Properties predicted by machine learning for possibly hypothetical materials.

Calculations on CuPd(110) on TiSi2(111) (C54 structure) with ML-r2SCAN+rVV10 (remark: this method failed a lab check) yield a work of separation of 3.43 J/m². With ML-r2SCAN+rVV10 with HSE06 band edges, we obtain for monolayer PdSe2 on Al(100) (remark: this method failed a lab check) an electron barrier of 1.07 eV.